Estimates for ideal, clean interfaces

estimated r2SCAN+rVV10 predicts that Cmc2<sub>1</sub> Cs<sub>2</sub>Se<sub>3</sub>(110) with an Im-3m Ta(110) overlayer (remark: this method failed a lab check: work of separation) has a work of separation of 1.3 J/m².
estimated r2SCAN+rVV10 predicts that Pm-3m TaIr<sub>3</sub>(111) with a P6<sub>3</sub>mc MoN(11-20) overlayer has a work of separation of 4.5 J/m².
estimated r2SCAN+rVV10 predicts that I4<sub>1</sub>/a BaWO<sub>4</sub>(001) with a P4/nmm Bi<sub>2</sub>OS<sub>2</sub>(001) overlayer has a work of separation of 0.6 J/m².
estimated r2SCAN+rVV10 gives P6<sub>3</sub>/mmc Tc(0001) with a Fddd TiGe<sub>2</sub>(111) overlayer a work of separation of 3.3 J/m².
estimated r2SCAN+rVV10 gives F-43m ErNiSb(110) with a Fm-3m Ag(110) overlayer (remark: this method failed a lab check: work of separation) a work of separation of 1.9 J/m².
estimated r2SCAN+rVV10 gives P6<sub>3</sub>/mmc MoS<sub>2</sub>(0001) with an Im-3m Ta(100) overlayer (remark: this method failed a lab check: work of separation) a work of separation of 2.2 J/m².
estimated r2SCAN+rVV10 gives I-4 ZnIn<sub>2</sub>Te<sub>4</sub>(100) with an Ibam SiS<sub>2</sub>(010) overlayer a work of separation of 0.1 J/m².
estimated r2SCAN+rVV10 predicts that P-3m1 CaI<sub>2</sub>(0001) with a Pm-3m TiRu(110) overlayer (remark: this method failed a lab check: work of separation) has a work of separation of 0.3 J/m².
estimated r2SCAN+rVV10 gives Fm-3m TiC(100) on Pm-3m FeCo(110) a work of separation of 3.5 J/m².
estimated r2SCAN+rVV10 gives F-43m TiNiSn(110) with an Ima2 Ca<sub>2</sub>Al<sub>2</sub>O<sub>5</sub>(010) overlayer a work of separation of 2 J/m².
estimated r2SCAN+rVV10 predicts that P6<sub>3</sub>/mmc LiNbO<sub>2</sub>(0001) with a P-62m Pd<sub>2</sub>Ge(11-21) overlayer (remark: this method failed a lab check: work of separation) has a work of separation of 1.1 J/m².
estimated r2SCAN+rVV10 gives Pm-3m YbPd(111) on R-3 In6WO12(0001) (remark: this method failed a lab check: work of separation) a work of separation of 1.8 J/m².